Estimates, from a fitted model

Keep in mind that the ML-estimated S-wave velocity of Ta12Zn2BiC11 is 3498 m/s.